ML-DFT-r2SCAN gives potassium dihydrogen vanadate (P212121, no. 19) an estimated logarithmic volume derivative of the minimum direct bandgap of -0.07 eV.
ML-DFT-r2SCAN predicts that K2IrCl5·H2O (Pnma) has an estimated logarithmic volume derivative of the minimum direct bandgap of 0.24 eV.
ML-DFT-r2SCAN gives BiAuO3 (Pbcm, no. 57) an estimated logarithmic volume derivative of the minimum direct bandgap of 0.64 eV.
ML-r2SCAN+U predicts that MgSnO2 (I-42d, no. 122) has an estimated logarithmic volume derivative of the minimum direct bandgap of 2.66 eV.
ML-DFT-r2SCAN predicts that Ca2H14C17O11 (P-1, no. 2) has an estimated logarithmic volume derivative of the minimum direct bandgap of 1.13 eV.
ML-DFT-r2SCAN gives Sc2Ga5Te2Se2S3 (R-3, no. 148) an estimated logarithmic volume derivative of the minimum direct bandgap of 1.16 eV.
ML-r2SCAN+rVV10 predicts that potassium sulfide (P63/mmc, no. 194) has an estimated logarithmic volume derivative of the minimum direct bandgap of -3.49 eV.
ML-r2SCAN+rVV10 predicts that TlNb2PS10 (Cmcm, no. 63) has an estimated logarithmic volume derivative of the minimum direct bandgap of 1.46 eV.
ML-DFT-r2SCAN predicts that Sr2TaN3 (C2/c, no. 15) has an estimated logarithmic volume derivative of the minimum direct bandgap of -0.07 eV.
ML-r2SCAN+U gives Li2MnTeSeO6 (P-1, no. 2) an estimated logarithmic volume derivative of the minimum direct bandgap of -0.03 eV.
ML-DFT-r2SCAN predicts that Sr8Bi4O17 (P1, no. 1) has an estimated logarithmic volume derivative of the minimum direct bandgap of -1.15 eV.
ML-r2SCAN+rVV10 gives HgZnSe2 (P4122) an estimated logarithmic volume derivative of the minimum direct bandgap of -1.86 eV.
ML-DFT-r2SCAN predicts that CrBOBr (Pmc21, no. 26) has an estimated logarithmic volume derivative of the minimum direct bandgap of 0.56 eV.
ML-DFT-r2SCAN gives Sm2O2Te (P-3m1) (remark: 4f levels left out) an estimated logarithmic volume derivative of the minimum direct bandgap of -2.37 eV.
ML-r2SCAN+rVV10 gives cadmium phosphate (P21/c, no. 14) an estimated logarithmic volume derivative of the minimum direct bandgap of -3.71 eV.
ML-r2SCAN+rVV10 gives RbHC4O4Cl6 (C2/c, no. 15) an estimated logarithmic volume derivative of the minimum direct bandgap of 0.59 eV.
ML-r2SCAN+rVV10 gives C15H15Cl2Cu2Ge3S3 (P-1, no. 2) an estimated logarithmic volume derivative of the minimum direct bandgap of -0.16 eV.
ML-DFT-r2SCAN predicts that NiAg2HfF8 (I4/m, no. 87) has an estimated logarithmic volume derivative of the minimum direct bandgap of 0.80 eV.
ML-r2SCAN+rVV10 gives BaZnBr4 (Pbcn, no. 60) an estimated logarithmic volume derivative of the minimum direct bandgap of -0.84 eV.
ML-DFT-r2SCAN gives ScSi2O6 (P212121, no. 19) an estimated logarithmic volume derivative of the minimum direct bandgap of -0.66 eV.
ML-r2SCAN+rVV10 predicts that Ra2ZnHfSe5 (Cmc21, no. 36) has an estimated logarithmic volume derivative of the minimum direct bandgap of 1.98 eV.
ML-r2SCAN+rVV10 predicts that HgGa4Sb4Se (R3m, no. 160) has an estimated logarithmic volume derivative of the minimum direct bandgap of -5.17 eV.
ML-r2SCAN+rVV10 gives CdGa4Sb4Se (R3m, no. 160) an estimated logarithmic volume derivative of the minimum direct bandgap of -5.87 eV.
ML-r2SCAN+U predicts that Cs2RbNa3Sm6O12 (P63/mmc) (remark: 4f levels left out) has an estimated logarithmic volume derivative of the minimum direct bandgap of -1.13 eV.